## Mn5O7 in Cm
ML-PBEsol+U results
electronic permittivity: 7.74

## GdCu₄Hg in No. 216
ML-r2SCAN results
shear modulus: 48.8 GPa

## Hg3NpSe2Cl6 in C2/m
ML-r²SCAN+rVV10 results
formation energy: -1.20 eV/atom

## a-S₅Ge₇₁Te₂₄
ML-r²SCAN with HSE06's shift results
remark: a learned potential made the glass; this method failed a lab check
predicted Tauc gap: 0.32 eV

## hexagonal BaAg₅(101̄0)/cubic TiC(100) interface
ML-r²SCAN+rVV10 results
remark: this method failed a lab check
work of separation: 1.45 J/m²

## AgHf₄S₈ in No. 160
ML-r²SCAN+rVV10 results
shear modulus: 24.2 GPa

## Ca2Rh2GaAl in Ibam
ML-r2SCAN results
formation energy: -0.68 eV/atom

## CeRuSn in No. 12
ML-r²SCAN+rVV10 results
shear modulus: 46.2 GPa

## ordered CdSiAs₁.₅Sb₀.₅ in No. 5
an ML model of an optimally tuned hybrid with spin-orbit coupling results
predicted band gap: 1.03 eV

## CsOF (1 0 0) surface in No. 14
ML-r2SCAN results
ionization potential: 4.28 eV

## BaZn5 in P6/mmm, (10-11) surface
ML-r2SCAN results
work function: 3.39 eV

## Zr₃Ti₂Ge₃ in No. 193
ML-r2SCAN results
bulk modulus: 136 GPa

## SrCaMgSbP in No. 36
ML-r²SCAN and r²SCAN+rVV10 results
static dielectric constant: 14.7

## Er₂Mg₂Ru (0 0 1) surface in No. 139
ML-r2SCAN results
work function: 3.17 eV

## MgCu4Si2S2Cl6F in P-3
ML-HSE06 results
electronic permittivity: 3.61

## Rh2Sn on diamond(001)
ML-r2SCAN results
interface energy: 4.27 J/m²

## Mn₃Bi₂O₂ in No. 199
ML-PBEsol results
predicted band gap: 0.00 eV

## bilayer NbNi₂S₃
ML-r²SCAN+rVV10 results
remark: this method failed a lab check
work of separation: 0.359 J/m²

## C8H12FeNa2N12 in R-3
ML-r²SCAN+rVV10 results
remark: without LO-TO splitting
highest zone-center phonon: 3615 cm-1

## BaCo₂AgN₂O₆F₄ in No. 75, neutral O-site vacancy, O-rich
ML-r²SCAN+U results
formation energy: 2.00 eV

## Zr₅Ge₃ in contact with ZnO(101̄0)
ML-r2SCAN results
interface energy: -1.46 J/m²

## Rb₂TlCd₂F₇ (1 0 0) surface in No. 139
ML-r2SCAN results
surface energy: 0.32 J/m2

## HfO₂(001) (baddeleyite type)–TiAl(101) interface
ML-r²SCAN+rVV10 with HSE06 band edges results
electron barrier: 1.30 eV

## Mn₅Nb₅O₁₇ in No. 146
ML-r²SCAN+U results
hole mass: 12.0 m_e

## RbBeP in No. 129, Rb-site vacancy, in the growth that favours it most
ML-r²SCAN with HSE06 band edges results
remark: further charges may be stable
formation energy with Fermi level in mid gap: 0.13 eV

## NaNbOI₄ in No. 5
ML-HSE06 results
predicted band gap: 1.38 eV

## Nb₃Al₉Ru₇O₃₂ in No. 8
ML-r2SCAN results
predicted band gap: 0.15 eV

## elemental bismuth in No. 166, Mn in dilute solid solution
ML-r²SCAN+rVV10 results
heat of solution from its element: 1.04 eV

## BaTl2Te2Se2 in Cccm, (011) surface
ML-RPBE results
adsorption energy of CO by RPBE: -0.10 eV

## orthorhombic Y₃TaO₇(110) on cubic Ge(111)
ML-r²SCAN+rVV10 with HSE06 band edges results
valence offset (film less substrate): -3.77 eV

## LaAuSe2 in Pbcm, neutral Se vacancy, Se-rich
ML-r²SCAN+rVV10 results
formation energy: 2.09 eV

## cubic Ir(110) contact to tetragonal NbO₂(100)
ML-r²SCAN+rVV10 with HSE06 band edges results
remark: this method failed a lab check
electron barrier: 0.65 eV